La2DyRhO6 (P21/c) by ML-DFT-HSE06 (remark: 4f levels left out) → predicted VBM–CBM gap 3.63 eV
MnZnSb (P21/m) by ML-DFT-HSE06 → predicted VBM–CBM gap 0.00 eV
CuInON (No. 29) by ML-DFT-HSE06 → predicted VBM–CBM gap 1.03 eV
NaBa7Fe2Ti3Nb3O24 (No. 160) by ML-DFT-HSE06 → predicted VBM–CBM gap 3.31 eV
Ba5In2Se8 (No. 42) by ML-DD-r2SCANH with spin-orbit coupling → predicted VBM–CBM gap 3.25 eV
SbV3O8 (Cm) by ML-DFT-HSE06 → predicted VBM–CBM gap 1.72 eV
Ra2ThPdO6 (No. 55) by ML-DFT-HSE06 → predicted VBM–CBM gap 2.91 eV
VNi7SnGe2O22 (No. 164) by ML-DFT-HSE06 → predicted VBM–CBM gap 1.35 eV
SrMn2P2 (No. 2) by ML-DD-RSH-CAM with spin-orbit coupling → predicted VBM–CBM gap 1.31 eV
Fr2GaF5 (C2/m) by ML-DFT-HSE06 → predicted VBM–CBM gap 7.54 eV
SrSi2O5 (P-1) by ML-GW (G0W0@r2SCAN) → predicted VBM–CBM gap 8.02 eV
Sr2VCrO6 (P21/c) by ML-DFT-HSE06 → predicted VBM–CBM gap 2.02 eV
RbSrCrO4 (No. 11) by ML-DFT-HSE06 → predicted VBM–CBM gap 2.36 eV
Ga2GeS (P-4m2) by ML-DFT-HSE06 → predicted VBM–CBM gap 0.94 eV
La4P4C3N9 (No. 2) by ML-DFT-HSE06 → predicted VBM–CBM gap 0.97 eV
BaFe2GeSe6 (No. 2) by ML-GW (G0W0@r2SCAN) → predicted VBM–CBM gap 1.41 eV
Cs2MgGeTe2Se2 (C2/c) by ML-HSE06+D3 → predicted VBM–CBM gap 2.13 eV
C12H10O16Tb2 (P-1) by ML-DFT-HSE06 (remark: 4f levels left out) → predicted VBM–CBM gap 4.62 eV
Sr2CuSe3 (No. 14) by ML-DFT-HSE06 → predicted VBM–CBM gap 0.68 eV
Al3Si4Sb3 (No. 6) by ML-DFT-HSE06 → predicted VBM–CBM gap 0.61 eV
K2SrAs2O7 (No. 15) by ML-DFT-HSE06 → predicted VBM–CBM gap 5.70 eV
Li3CuCl4 (Pmn21) by ML-DFT-HSE06 → predicted VBM–CBM gap 4.70 eV
BaLa18Sb26Pt14 (No. 12) by ML-DFT-HSE06 → predicted VBM–CBM gap 0.00 eV
BaHfWN4 (No. 11) by ML-evGW0 → predicted VBM–CBM gap 3.61 eV
Na2PdF4 (P4/ncc) by ML-DFT-HSE06 → predicted VBM–CBM gap 3.78 eV
MnGeF6 (No. 14) by ML-DFT-HSE06 → predicted VBM–CBM gap 5.13 eV
LiGe3N4 (No. 41) by ML-DFT-HSE06 → predicted VBM–CBM gap 3.96 eV
BiPO4 (I41/amd) by ML-DFT-HSE06 → predicted VBM–CBM gap 5.44 eV
RbSn26S26F (No. 8) by ML-HSEsol → predicted VBM–CBM gap 1.18 eV
Fe2ZrCl8 (C2/m) by ML-DFT-HSE06 → predicted VBM–CBM gap 2.85 eV
Sr2LuBiO6 (No. 12) by ML-DFT-HSE06 → predicted VBM–CBM gap 3.44 eV
AgAlSiTe4 (Pm) by ML-DFT-HSE06 → predicted VBM–CBM gap 0.87 eV